Machine-learning estimates, not calculations

With ML-HSE06, we obtain for a C dopant on an O site adjacent to a Li dopant on an Al site in alpha-Al2O3 (R-3c, No. 167) (remark: shallow levels aren't counted) a transition level above valence band (+2/+1) of 2.4 eV.